ML-r²SCAN with HSE06 band edges predicts that ZrIr3 on AlGaN2(0001) (remark: this method failed a lab check) has an electron Schottky barrier of 2.00 eV.